These calculated values have been blurred a little, so none is exact.

According to approximate HSE06 with spin–orbit coupling, the electron barrier from the first layer into the second for the junction between InAs₀.₆₈₇₅P₀.₃₁₂₅ and CdSe, pseudomorphic on In₀.₁₂₅Ga₀.₈₇₅Sb(110) (remark: this method failed a lab check: barrier for electrons) equals 0.26 eV.
For SnS₂ monolayer supported on TiN(110) (remark: the sheet didn't stay whole), the unrelaxed work of separation expected from approximate r²SCAN+rVV10 is about 5.0 J/m².
Based on approximate HSE06 hybrid DFT, the binding energy (positive if they attract) (Fermi level at mid-gap) for the O-Sc pair (O_C–Sc_Si) in 4H-SiC is estimated at 2.81 eV.
The approximate r2SCAN meta-GGA data give the transition level above valence band (0/-1) for Ga on Al's site next to a vacancy of Al in α-Al2O3 (R-3c) (remark: Ga_Al–v_Al can rearrange into a lower defect) as about 0.4 eV.
The value we adopt for the approximate r²SCAN+rVV10 with HSE06 band edges electron barrier from the lower sheet into the upper of 1L-In2Se3-tet/1L-ZrS₃ is 0.4 eV.
